Estimated by a model fitted to DFT

estimated HSE06 run on monoclinic hafnium dioxide [P2₁/c, No. 14], As substitutional on O next to a Sc substitutional on Hf finished: Eb (EF = Ev + Eg/2, > 0 is attractive) = -0.12 eV
surrogate HSE06 run on 2H-aluminum nitride, Mn substitutional on Al next to a Co interstitial defect finished: Eb (Mn_Al⁻ + Coᵢ⁻ -> (Mn_Al–Coᵢ)²⁻, > 0 is attractive) = 0.58 eV